Estimates for ideal, clean interfaces

Within ML-r²SCAN+rVV10, cubic TiRu(100)/cubic rubidium chloride (100) (remark: this method failed a lab check: work of separation) is found to have a work of separation (WoS) of 0.54 J/m2. tetragonal pentavanadium trisilicide (100)/tetragonal Zr2Ni(211) was studied in ML-r²SCAN+rVV10, where its work of separation (WoS) equals 4.19 J/m2. Within ML-r²SCAN+rVV10, cubic tetrairon nitride (110)/trigonal silicon nitride (10-10) (remark: this method failed a lab check: work of separation) is found to have a work of separation (WoS) of 3.18 J/m2. Within ML-r²SCAN+rVV10, monoclinic yttrium niobate (010)/trigonal tellurium(10-10) is found to have a work of separation (WoS) of 0.23 J/m2. cubic FeCo(110)/cubic LaRu2(100) was studied in ML-r²SCAN+rVV10, where its work of separation (WoS) equals 3.54 J/m2. Within ML-r²SCAN+rVV10, orthorhombic dicalcium germanide (100)/tetragonal lithium cyanamide (101) is found to have a work of separation (WoS) of 0.64 J/m2. Within ML-r²SCAN+rVV10, 6H silicon carbide (0001)B/tetragonal calcium chromate (110) is found to have a work of separation (WoS) of 1.68 J/m2. Within ML-r²SCAN+rVV10, rhombohedral LiPb(11-20)/cubic copper(100) is found to have a work of separation (WoS) of 1.93 J/m2.